Within ML-r2SCAN+U, Mg2TeWO6 (space group R3) is found to have a conduction-band effective mass parallel to the ab plane of 2.04 m_0.

YNa2KBr6 (space group R3) was studied in ML-r2SCAN+rVV10, where its conduction-band effective mass parallel to the ab plane equals 9.9 m_0.

Ti2CaLi10Cl4O8 (space group I4/mmm) was studied in ML-r²SCAN, where its conduction-band effective mass parallel to the ab plane equals 2.44 m_0.

SnNaAs (space group P6_3mc) was studied in ML-r2SCAN+rVV10, where its conduction-band effective mass parallel to the ab plane equals 0.178 m_0.

CaZnMn3O8 (space group R-3m) was studied in ML-r2SCAN+U, where its conduction-band effective mass parallel to the ab plane equals 1.60 m_0.

Within ML-r²SCAN, PtO (space group P42/mmc) is found to have a conduction-band effective mass parallel to the ab plane of 1.09 m_0.

GeF2 (space group P4_12_12) was studied in ML-r²SCAN, where its conduction-band effective mass parallel to the ab plane equals 1.17 m_0.

Within ML-r²SCAN, FeSrNa2O6 (space group I4/m) is found to have a conduction-band effective mass parallel to the ab plane of 2.44 m_0.

Within ML-r2SCAN+rVV10, Bi2Te2IBr (space group P3m1) is found to have a conduction-band effective mass parallel to the ab plane of 0.240 m_0.

Tc5Mn3O12F (space group P63/m) was studied in ML-r2SCAN+U, where its conduction-band effective mass parallel to the ab plane equals 9.2 m_0.

ZnBa3ON2 (space group P4/mmm) was studied in ML-r²SCAN, where its conduction-band effective mass parallel to the ab plane equals 0.76 m_0.

Within ML-r²SCAN, AlGaCaO4 (space group P4/nbm) is found to have a conduction-band effective mass parallel to the ab plane of 0.41 m_0.